Estimates for ideal, clean interfaces

ML-r2SCAN+rVV10 run on I4/mmm Ba2ZnN2(001) on R-3m LaCuO2(01-12) finished: work of interfacial separation = 0.73 J/m2
ML-r2SCAN+rVV10 run on bcc Na(110)/tetragonal GeO2(100) interface (remark: this method failed a lab check: work of separation) finished: work of interfacial separation = 1.07 J/m2
ML-r2SCAN+rVV10 run on hexagonal CuAlO2(10-10)/rhombohedral RbLaS2(0001) interface finished: work of interfacial separation = 0.26 J/m2
ML-r2SCAN+rVV10 run on orthorhombic Fe3Al2Si4(010)/fcc Au(110) interface finished: work of interfacial separation = 3.06 J/m2
ML-r2SCAN+rVV10 run on face-centered cubic Ni(110)/fcc Rh(100) interface finished: work of interfacial separation = 4.29 J/m2
ML-r2SCAN+rVV10 run on SnSe(100) [Pnma]/tetragonal LaCuOSe(101) interface finished: work of interfacial separation = 0.68 J/m2
ML-r2SCAN+rVV10 run on Cmcm YGe(001) on Fm-3m PbS(111) (remark: this method failed a lab check: work of separation) finished: work of interfacial separation = 1.43 J/m2
ML-r2SCAN+rVV10 run on Pm-3m HoTl(100) on R-3 BaSnF6(01-12) (remark: this method failed a lab check: work of separation) finished: work of interfacial separation = 3.58 J/m2
ML-r2SCAN+rVV10 run on cubic ZnAl2O4(100)/tetragonal LaOF(001) interface finished: work of interfacial separation = 2.86 J/m2
ML-r2SCAN+rVV10 run on CoAl(110)/Pd2Si(0001) interface (remark: this method has passed no lab check, and failed one on pairs that react) finished: work of separation (WoS) = 3.27 J/m2
ML-r2SCAN+rVV10 run on hexagonal NbN(10-12)/tetragonal RbAgO(110) interface (remark: this method failed a lab check: work of separation) finished: work of interfacial separation = 2.57 J/m2
ML-r2SCAN+rVV10 run on cubic YN(100)/NaCl-type HoN(100) interface finished: work of interfacial separation = 2.61 J/m2
ML-r2SCAN+rVV10 run on tetragonal Zr2Ni(110)/hexagonal Ti(10-10) interface finished: work of interfacial separation = 3.97 J/m2
ML-r2SCAN+rVV10 run on R-3m PtCoO2(0001) on P4/nmm LaCuOS(001) (remark: this method failed a lab check: work of separation) finished: work of interfacial separation = 2.57 J/m2
ML-r2SCAN+rVV10 run on R3m GeTe(11-20) on P42/mnm ZnF2(101) finished: work of interfacial separation = 0.4 J/m2
ML-r2SCAN+rVV10 run on P63/mmc AlTi4N3(0001) on P-3m1 CaMg2As2(0001) (remark: this method failed a lab check: work of separation) finished: work of interfacial separation = 1.92 J/m2
ML-r2SCAN+rVV10 run on cubic VN(100)/L12 CuAu3(111) interface finished: work of interfacial separation = 1.48 J/m2
ML-r2SCAN+rVV10 run on rhombohedral HgIn(10-14)/orthorhombic TiGe2(111) interface finished: work of interfacial separation = 1.19 J/m2
ML-r2SCAN+rVV10 run on cubic ScPd3(111)/hexagonal MnAs(10-10) interface finished: work of interfacial separation = 2.23 J/m2
ML-r2SCAN+rVV10 run on rock-salt CdO(100)/orthorhombic Pb3O4(100) interface finished: work of interfacial separation = 0.87 J/m2
ML-r2SCAN+rVV10 run on cubic ZrIr3(111)/rock-salt ThP(100) interface finished: work of interfacial separation = 3.2 J/m2
ML-r2SCAN+rVV10 run on CaFe2O4-type SrIn2O4(101)/trigonal HfSe2(0001) interface finished: work of interfacial separation = 0.27 J/m2
ML-r2SCAN+rVV10 run on CrB-type NiB(010)/NiAs-type RhTe(10-10) interface finished: work of interfacial separation = 1.21 J/m2
ML-r2SCAN+rVV10 run on pyrochlore Bi2Ir2O7(100)/tetragonal Pd4S(001) interface finished: work of interfacial separation = 2.18 J/m2
ML-r2SCAN+rVV10 run on cubic TaC(100)/orthorhombic GeF2(100) interface (remark: this method failed a lab check: work of separation) finished: work of interfacial separation = 0.87 J/m2
ML-r2SCAN+rVV10 run on cubic LaPt2(111)/cubic ScAl3(111) interface finished: work of interfacial separation = 2.97 J/m2
ML-r2SCAN+rVV10 run on cubic Co2MnSi(110)/cubic LaSe(100) interface finished: work of interfacial separation = 2.01 J/m2
ML-r2SCAN+rVV10 run on P-421c Pd4S(110) on P63/mmc Hf(0001) finished: work of interfacial separation = 4.97 J/m2
ML-r2SCAN+rVV10 run on Fm-3m Ca(110) on Fm-3m Rb2S(111) (remark: this method failed a lab check: work of separation) finished: work of interfacial separation = 0.39 J/m2
ML-r2SCAN+rVV10 run on Ca(001)/zinc blende-type SiC(110) interface (remark: this method failed its lab check) finished: work of separation (WoS) = 2.18 J/m2
ML-r2SCAN+rVV10 run on Fm-3m KBr(110) on Fd-3m C(111) finished: work of interfacial separation = 0.39 J/m2
ML-r2SCAN+rVV10 run on Ce(001)/ZrO2-terminated BaZrO3(001) interface (remark: this method failed a lab check: a work of adhesion's change between two substrates) finished: work of separation (WoS) = 1.59 J/m2